Surrogate-model predictions

{"formula": "c-indium oxide", "case": "Cl–O complex (Cl_O–O_i)", "xc": "ML-hybrid DFT (HSE06)", "remark": "shallow levels aren't counted", "(+/-) level relative to the valence band maximum [eV]": 1.83}